# Approximate values from a learned model for known or invented materials (not calculations)

When Hf vacancy (V$_{Hf}$) diffusion in tetragonal HfBiSb [No. 129] (path: the easiest) is calculated with ML-r2SCAN+rVV10 on a learned potential's paths, the migration barrier E$_{m}$ is 1.95 eV.
When gold(001) on a Si-terminated titanium silicon carbide (0001) substrate is calculated with ML-r2SCAN+rVV10 (remark: this method failed a lab check), the interfacial work of separation is 2.86 J/m^2.
We ran ML-r2SCAN and r2SCAN+rVV10 on triclinic TmTlAs$_{2}$S$_{8}$ [No. 2] and found that its static dielectric constant is 11.9.
When a P6$_{3}$/mmc titanium(0001)/Cmcm scandium monosilicide (010) stack is calculated with ML-r2SCAN+rVV10 (remark: this method failed a lab check), the interfacial work of separation is 2.87 J/m^2.
When SiNi4CO8 [R-3] is calculated with ML-r2SCAN+U+rVV10, the estimated E$_{gap}$ is 3.19 eV.
We ran ML-r2SCAN meta-GGA on monoclinic Ni$_{4}$V$_{6}$O$_{15}$ [No. 15] and found that its ΔH$_{f}$ is -2.15 eV/atom.
When hexagonal GdCu$_{2}$ [No. 191] is calculated with ML-r2SCAN meta-GGA, the ΔH$_{f}$ is -0.20 eV/atom.
We ran ML-HSE06 hybrid DFT on orthorhombic PbSn$_{2}$O$_{5}$ [No. 55] and found that its estimated E$_{gap}$ is 2.70 eV.
When the P6$_{3}$/mmc molybdenum diselenide (0001)/Pnma AlO$_{2}$H(100) heterointerface is calculated with ML-r2SCAN+rVV10 with HSE06 band edges, the valence band offset of MoSe$_{2}$ with respect to AlO$_{2}$H is 2.62 eV.
When NaIO4 [I41/a] (at 300 K) is calculated with ML-r2SCAN meta-GGA, the κ$_{L}$ (isotopically pure) is 1.31 W/m·K.
We ran ML-r2SCAN+rVV10 on ML α-In$_{2}$Se$_{3}$ (octahedral indium down) supported on palladium(100) and found that its work of separation without relaxation is 2.12 J/m^2.
When triclinic Mg$_{2}$Fe(SO$_{4}$)Br$_{3}$ [No. 2] is calculated with ML-r2SCAN+U (remark: without LO-TO splitting), the highest phonon wavenumber at q = 0 (without LO–TO splitting) is 1169 cm^-1.
When the monoclinic Y$_{2}$AsO$_{6}$(001) surface [No. 14] is calculated with ML-r2SCAN meta-GGA, the E$_{surf}$ is 0.78 J/m^2.
When the (103) surface of CsCu5AuP2 [P4/nmm] is calculated with ML-r2SCAN meta-GGA, the E$_{surf}$ is 0.60 J/m^2.
When Cu$_{3}$Au(111) on a potassium bromide (001) substrate is calculated with ML-r2SCAN+rVV10 with HSE06 band edges, the n-type Schottky barrier height is 2.59 eV.
When the (10-10) surface plane of hexagonal Cs1 Ta1 Te2 [#194] (from the bulk band edges) is calculated with ML-r2SCAN meta-GGA, the ionisation energy is 2.94 eV.